Surrogate-model predictions

| Crystal | Functional | Ideal work of separation (W_sep) [J/m^2] |
|---|---|---|
| Pnma Ir2Si(001) on Fm-3m InTe(111) | estimated r²SCAN+rVV10 | 2.19 |
| TiPtSn (100) grown on PbBrF (001) | estimated r²SCAN+rVV10 | 0.85 |
| Nb₂AlC (0001) grown on Ti₃O (101̄0) | estimated r²SCAN+rVV10 | 4.09 |
| Ca₂Si (001) grown on Ca₂Ta₂O₇ (100) | estimated r²SCAN+rVV10 | 1.81 |